# Predictions of a model fitted to DFT for known or invented materials

Calculations on Fr₂TlScI₆ (Fm3̄m) with ML-r²SCAN+rVV10 yield an electron effective mass m* of 2.30 m₀.

With ML-r²SCAN+rVV10, we obtain for BaSrMg₂Zn₂P₄ (P2₁/m) an electron effective mass m* of 0.39 m₀.